Surrogate-model predictions

{"formula": "Ca(111)/wolframite-type InTaO4(010) stack", "xc": "surrogate r²SCAN+rVV10", "remark": "this method failed a lab check: a work of adhesion's change between two substrates", "separation work [J/m^2]": 2.6}
{"formula": "P-3m1 PtTe2(0001)/Pnma BaH2(001) junction", "xc": "surrogate r²SCAN+rVV10", "remark": "this method failed a lab check: work of separation", "ideal work of separation (W_sep) [J/m^2]": 0.5}
{"formula": "P4/mbm Ta3B2(111)/Fm-3m LaH2(111) junction", "xc": "surrogate r²SCAN+rVV10", "ideal work of separation (W_sep) [J/m^2]": 2.4}
{"formula": "Pt(111)/B-terminated CuAl2-type Mo2B(001) stack", "xc": "surrogate r²SCAN+rVV10", "remark": "this method has passed no lab check, and failed one on pairs that react", "separation work [J/m^2]": 4.7}
{"formula": "Fd-3m YIr2(111)/I4/mmm MoSi2(110) junction", "xc": "surrogate r²SCAN+rVV10", "ideal work of separation (W_sep) [J/m^2]": 3.7}
{"formula": "P6_3/mmc Co(10-11)/Fm-3m NbC(100) junction", "xc": "surrogate r²SCAN+rVV10", "ideal work of separation (W_sep) [J/m^2]": 3.3}
{"formula": "P6/mmm TaB2(0001)/P-31m Ta2N(11-2-1) junction", "xc": "surrogate r²SCAN+rVV10", "ideal work of separation (W_sep) [J/m^2]": 5.3}
{"formula": "I4/mmm Ca4Bi2O(001) on Fm-3m PbSe(100)", "xc": "surrogate r²SCAN+rVV10", "ideal work of separation (W_sep) [J/m^2]": 0.6}
{"formula": "Fm-3m Mg2Ge(110)/F-43m AlP(110) junction", "xc": "surrogate r²SCAN+rVV10", "ideal work of separation (W_sep) [J/m^2]": 1.1}
{"formula": "Pm-3m Ti3AlC(100)/I4/mmm TiGa3(001) junction", "xc": "surrogate r²SCAN+rVV10", "ideal work of separation (W_sep) [J/m^2]": 3.4}
{"formula": "Cmc2_1 MoP2(010)/Fm-3m Cu(110) junction", "xc": "surrogate r²SCAN+rVV10", "ideal work of separation (W_sep) [J/m^2]": 2.2}
{"formula": "I4/mcm Fe2B(211) on Fm-3m ThN(100)", "xc": "surrogate r²SCAN+rVV10", "ideal work of separation (W_sep) [J/m^2]": 2.9}
{"formula": "P6_3/mmc NbSe2(0001)/Pm-3m Ti3AlN(100) junction", "xc": "surrogate r²SCAN+rVV10", "ideal work of separation (W_sep) [J/m^2]": 1.9}
{"formula": "I4/mmm TiAl3(001)/Fm-3m Co(110) junction", "xc": "surrogate r²SCAN+rVV10", "ideal work of separation (W_sep) [J/m^2]": 4.3}
{"formula": "C2/m In2Si2O7(010) on Fm-3m KH(110)", "xc": "surrogate r²SCAN+rVV10", "ideal work of separation (W_sep) [J/m^2]": 1.5}
{"formula": "Pm-3m VRh3(111) on Pnma MoO3(100)", "xc": "surrogate r²SCAN+rVV10", "remark": "this method failed a lab check: work of separation", "ideal work of separation (W_sep) [J/m^2]": 1.4}
{"formula": "Fm-3m InTe(111)/P6/mmm YCu5(0001) junction", "xc": "surrogate r²SCAN+rVV10", "ideal work of separation (W_sep) [J/m^2]": 1.8}
{"formula": "Al(001)/B-terminated rhenium diboride-type ReB2(0001) stack", "xc": "surrogate r²SCAN+rVV10", "remark": "this method has passed no lab check, and failed one on pairs that react", "separation work [J/m^2]": 2.2}
{"formula": "P2_1/c Ca3WO6(10-1)/I4/mmm BaO2(001) junction", "xc": "surrogate r²SCAN+rVV10", "ideal work of separation (W_sep) [J/m^2]": 0.8}
{"formula": "Fm-3m HfC(100) on I4/mmm Pr2O2Te(103)", "xc": "surrogate r²SCAN+rVV10", "remark": "this method failed a lab check: work of separation", "ideal work of separation (W_sep) [J/m^2]": 1.2}
{"formula": "P6_3/mmc ScTe(10-10)/P-3m1 MgI2(0001) junction", "xc": "surrogate r²SCAN+rVV10", "remark": "this method failed a lab check: work of separation", "ideal work of separation (W_sep) [J/m^2]": 0.2}
{"formula": "Pbcn V2C(111)/P6/mmm BaAg5(10-10) junction", "xc": "surrogate r²SCAN+rVV10", "ideal work of separation (W_sep) [J/m^2]": 2.4}
{"formula": "P63/mmc AuSn(10-11) on Pnma SrCaGe(001)", "xc": "surrogate r²SCAN+rVV10", "remark": "this method failed a lab check: work of separation", "ideal work of separation (W_sep) [J/m^2]": 1.6}
{"formula": "Cmcm YSi(001)/P6/mmm HfB2(11-20) junction", "xc": "surrogate r²SCAN+rVV10", "ideal work of separation (W_sep) [J/m^2]": 2.6}